Hf5In3P [P63/mcm], neutral P vacancy, P-rich by ML-r²SCAN → energy of formation 3.0 eV